Estimates from a network trained on simulations (not simulated directly).

We ran ML-r2SCAN+rVV10 on the (201) surface of KNb3O8 (Cmmm) and found that its specific surface energy is 0.7 J m-2.
We ran ML-r2SCAN on Ga7In7NdLaO24 (P-1, triclinic) and found that its shear modulus is 70 GPa.
We ran ML-r2SCAN on glassy Mg-Hf-Si-O (cation ratio Mg:Hf:Si = 42:37:21) (remark: a learned potential made the glass) and found that its static relative permittivity is 12.
When HfMnO3 (Pnma, orthorhombic) is calculated with ML-r2SCAN, the mean linear CTE at 300 K is 8 10⁻⁶/K.
We ran ML-r2SCAN+rVV10 on HfGe2(021)/Cu(100), lattice match 2 (remark: this method failed a lab check) and found that its separation work is 2.5 J m-2.
When glassy Al-Sc-Sr-O (cation ratio Al:Sc:Sr = 67:29:4) is calculated with ML-r2SCAN+rVV10 (remark: a learned potential made the glass), the ΔEf is -3.4 eV/atom.
We ran ML-r2SCAN on NiHf6Sb2 (P-62m, hexagonal) and found that its free-carrier plasma frequency is 3.4 eV.
We ran ML-r2SCAN with HSE06's shift on amorphous La36Zr28Hf20Nb16 oxide (remark: a learned potential made the glass; this method failed a lab check) and found that its estimated Eg (Tauc) is 4.7 eV.
We ran ML-r2SCAN+rVV10 on BiHo6Sb5 (C2/m, monoclinic) (remark: 4f levels left out) and found that its estimated energy band gap is 0.0 eV.
We ran ML-r2SCAN+rVV10 on Ga2Ca2Ge2S (P63/mmc, hexagonal) and found that its formation energy is -1.0 eV/atom.
We ran ML-r2SCAN+rVV10 on ordered Cs3.5K0.5Na2BiSb (C2, monoclinic) and found that its CBM effective mass is 0.20 m0.
When an isolated Ga impurity in ruthenium (Ru) (P63/mmc, hexagonal) is calculated with ML-r2SCAN, the heat of solution ΔH_sol from the pure element is -0.1 eV.
We ran ML-r2SCAN on Ga2Ba3O6 (I4/mmm, tetragonal) and found that its static k value is 18.
When a neutral vacancy on the Ni sublattice in Sn4RuNi (Cmmm, orthorhombic) (Ni-rich chemical potentials) is calculated with ML-r2SCAN, the formation energy is 1.2 eV.
When Mg9LiSr2 (R-3m, rhombohedral) is calculated with ML-r2SCAN, the shear modulus is 17 GPa.
We ran ML-r2SCAN on SrLaInGa7 (P-4m2) and found that its shear modulus is 26 GPa.
When the (10-10) face of NbNaCl3 (P63cm, hexagonal) is calculated with ML-r2SCAN+rVV10, the specific surface energy is 0.2 J m-2.
We ran ML-r2SCAN with HSE06's shift on amorphous Fe70Ge30 oxide (remark: a learned potential made the glass; this method failed a lab check) and found that its estimated Eg (Tauc) is 4.0 eV.
When a substitutional F impurity at the Se site in CdCu2GeTe2Se2 (Fmm2, orthorhombic) is calculated with ML-HSE06 (remark: further charges may be stable), the trap level Et − Ev (0/+) is 0.6 eV.
We ran ML-r2SCAN+rVV10 with HSE06 band edges on the BeSe(110)/Ga2AsP(100) [zincblende (110)] heterojunction and found that its valence band discontinuity ΔEv (positive if higher in BeSe) is -1.1 eV.
When SnPtTa (Cmcm, orthorhombic) is calculated with ML-r2SCAN, the free-carrier plasma frequency is 3.6 eV.
We ran an ML model of the study of adsorption in HSE06 (starting from r2SCAN's structures) on the (010) face of CrFeRa2O5 (Pmc21, orthorhombic) and found that its hydrogen adsorption energy calculated with the HSE06 hybrid functional is -0.7 eV.
When ordered AgI0.5Br0.25Cl0.25 (I-42m, tetragonal) is calculated with ML-r2SCAN+rVV10, the CBM effective mass is 0.25 m0.
We ran ML-r2SCAN on NbOs4Sc3 (I4/mcm) and found that its shear modulus is 93 GPa.
We ran ML-r2SCAN+rVV10 on Li2CdSiTe4 (I-42m) and found that its mean κ_lat at 300 K with no phonon–isotope scattering (r2SCAN phonon BTE) is 4 W/(m K).
When Ra3BaTe4 (P4/mmm, tetragonal) is calculated with ML-r2SCAN+rVV10, the formation energy is -2.0 eV/atom.
We ran ML-r2SCAN on amorphous Si38Sc34La18Al10 oxynitride with 21% N (remark: a learned potential made the glass) and found that its estimated electronic gap counting tail states is 3.3 eV.
We ran ML-r2SCAN on CuMo24Pd3Rh4 (Pm-3) and found that its estimated energy band gap is 0.0 eV.
When a stack with a mixed oxide of calcium (75%) and gallium (25%) between amorphous SiO2 and amorphous HfO2 is calculated with ML-r2SCAN (remark: a learned potential made the glass; this method failed a lab check; the HfO2 is largely crystalline), the ΔVT is -0.66 V.
When AlPtRuTi (I-4m2, tetragonal) is calculated with ML-r2SCAN, the free-carrier plasma frequency is 4.7 eV.
We ran ML-r2SCAN+rVV10 on Au(001) on top of rutile-type RuO2(110) (remark: this method failed a lab check) and found that its ideal work of separation (W_sep) is 1.3 J m-2.
When Ga2ZnCu3Ni8Ge5 (Pm, monoclinic) is calculated with ML-r2SCAN, the K0 is 157 GPa.